* AuHf in contact with amorphous HfSiO4: ML-r2SCAN (remark: a learned potential made the glass; this method failed a lab check) Φ_m,eff 3.99 eV
* crystalline Ru3Al in contact with amorphous ZrO2: ML-r2SCAN (remark: a learned potential made the glass; this method failed a lab check) Φ_m,eff 4.34 eV
* crystalline Al3Mo in contact with amorphous ZrO2, with 2 interfacial O atoms per nm²: ML-r2SCAN (remark: a learned potential made the glass; this method failed a lab check) Φ_m,eff 3.73 eV
* Ba3Ti on amorphous ZrO2 with 7 O/nm² between them: ML-r2SCAN (remark: a learned potential made the glass; this method failed a lab check) Φ_m,eff 3.50 eV
* crystalline TiTaN2 on amorphous HfO2 with 2 O/nm² between them: ML-r2SCAN (remark: a learned potential made the glass; this method failed a lab check) Φ_m,eff 4.17 eV
* largely disordered La on amorphous Al2O3: ML-r2SCAN (remark: a learned potential made the glass; this method failed a lab check) Φ_m,eff 3.36 eV
* largely disordered IrLu in contact with amorphous Al2O3: ML-r2SCAN (remark: a learned potential made the glass; this method failed a lab check) Φ_m,eff 3.54 eV
* crystalline VScN2 in contact with amorphous ZrO2, with 7 interfacial O atoms per nm²: ML-r2SCAN (remark: a learned potential made the glass; this method failed a lab check) Φ_m,eff 3.99 eV